At the ML-r2SCAN level, amorphous SiO2/HfO2 with an oxide layer of 75% Ce and 25% W (remark: a learned potential made the glass; this method failed a lab check; the HfO2 is largely crystalline) shows a Vt shift of -0.487 V. According to ML-r2SCAN, a-SiO2/a-HfO2 (oxide layer: 50% P + 50% Nb, 10.9×10¹⁴ cations/cm²) (remark: a learned potential made the glass; this method failed a lab check; the HfO2 is largely crystalline) has a Vt shift of -0.392 V. According to ML-r2SCAN, amorphous SiO2/HfO2 with an oxide layer of 75% Ti and 25% Ce (remark: a learned potential made the glass; this method failed a lab check; the HfO2 is largely crystalline) has a Vt shift of -0.299 V. At the ML-r2SCAN level, amorphous SiO2/HfO2 with an oxide layer of 50% Lu and 50% Tm (remark: a learned potential made the glass; this method failed a lab check; the HfO2 is largely crystalline) shows a Vt shift of -0.239 V. According to ML-r2SCAN, SiO2/HfO2 (amorphous, oxide dipole layer with Ag/Al = 75/25) (remark: a learned potential made the glass; this method failed a lab check; the HfO2 is largely crystalline) has a Vt shift of -0.799 V. At the ML-r2SCAN level, SiO2/HfO2 (amorphous, oxide dipole layer with Ga/Gd = 75/25) (remark: a learned potential made the glass; this method failed a lab check; the HfO2 is largely crystalline) shows a Vt shift of -0.056 V. At the ML-r2SCAN level, SiO2/HfO2 (amorphous, oxide dipole layer with Sc/Ge = 75/25) (remark: a learned potential made the glass; this method failed a lab check; the HfO2 is largely crystalline) shows a Vt shift of -0.119 V. At the ML-r2SCAN level, SiO2/HfO2 (amorphous, oxide dipole layer with Sm/Nb = 50/50) (remark: a learned potential made the glass; this method failed a lab check; the HfO2 is largely crystalline) shows a Vt shift of -0.255 V. At the ML-r2SCAN level, SiO2/HfO2 (amorphous, oxide dipole layer with Ca/Sm = 50/50) (remark: a learned potential made the glass; this method failed a lab check; the HfO2 is largely crystalline) shows a Vt shift of -0.722 V. At the ML-r2SCAN level, SiO2/HfO2 (amorphous, oxide dipole layer with Ge/Rb = 75/25) (remark: a learned potential made the glass; this method failed a lab check; the HfO2 is largely crystalline) shows a Vt shift of -0.700 V. According to ML-r2SCAN, SiO2/HfO2 (amorphous, oxide dipole layer with Tb/Ba = 75/25) (remark: a learned potential made the glass; this method failed a lab check; the HfO2 is largely crystalline) has a Vt shift of -0.723 V. According to ML-r2SCAN, a-SiO2/a-HfO2 (oxide layer: 50% Po + 50% V, 3.6×10¹⁴ cations/cm²) (remark: a learned potential made the glass; this method failed a lab check; the HfO2 is largely crystalline) has a Vt shift of -0.791 V. According to ML-r2SCAN, SiO2/HfO2 (amorphous, oxide dipole layer with Ac/Li = 75/25) (remark: a learned potential made the glass; this method failed a lab check; the HfO2 is largely crystalline) has a Vt shift of -0.701 V. According to ML-r2SCAN, SiO2/HfO2 (amorphous, oxide dipole layer with P/W = 75/25) (remark: a learned potential made the glass; this method failed a lab check; the HfO2 is largely crystalline) has a Vt shift of -0.462 V. At the ML-r2SCAN level, SiO2/HfO2 (amorphous, oxide dipole layer with Ag/Zr = 75/25) (remark: a learned potential made the glass; this method failed a lab check; the HfO2 is largely crystalline) shows a Vt shift of -0.843 V. At the ML-r2SCAN level, SiO2/HfO2 (amorphous, oxide dipole layer with Ce/Lu = 50/50) (remark: a learned potential made the glass; this method failed a lab check; the HfO2 is largely crystalline) shows a Vt shift of -0.368 V. At the ML-r2SCAN level, SiO2/HfO2 (amorphous, oxide dipole layer with Be/Mo = 75/25) (remark: a learned potential made the glass; this method failed a lab check; the HfO2 is largely crystalline) shows a Vt shift of 0.077 V. At the ML-r2SCAN level, SiO2/HfO2 (amorphous, oxide dipole layer with Ta/Ca = 75/25) (remark: a learned potential made the glass; this method failed a lab check; the HfO2 is largely crystalline) shows a Vt shift of -0.316 V. At the ML-r2SCAN level, SiO2/HfO2 (amorphous, oxide dipole layer with Dy/Sm = 75/25) (remark: a learned potential made the glass; this method failed a lab check; the HfO2 is largely crystalline) shows a Vt shift of -0.415 V. According to ML-r2SCAN, SiO2/HfO2 (amorphous, oxide dipole layer with Ce/Sn = 75/25) (remark: a learned potential made the glass; this method failed a lab check; the HfO2 is largely crystalline) has a Vt shift of -0.416 V. According to ML-r2SCAN, SiO2/HfO2 (amorphous, oxide dipole layer with Zr/U = 75/25) (remark: a learned potential made the glass; this method failed a lab check; the HfO2 is largely crystalline) has a Vt shift of -0.145 V. According to ML-r2SCAN, SiO2/HfO2 (amorphous, oxide dipole layer with P/Tc = 75/25) (remark: a learned potential made the glass; this method failed a lab check; the HfO2 is largely crystalline) has a Vt shift of -0.459 V. According to ML-r2SCAN, amorphous SiO2/HfO2 with an oxide layer of 75% Sr and 25% V (remark: a learned potential made the glass; this method failed a lab check; the HfO2 is largely crystalline) has a Vt shift of -0.917 V. At the ML-r2SCAN level, an amorphous SiO2/HfO2 stack with a layer of polonium oxide at a cation areal density of 10.9×10¹⁴ cm⁻² (remark: a learned potential made the glass; this method failed a lab check; the HfO2 is largely crystalline) shows a Vt shift of -0.844 V.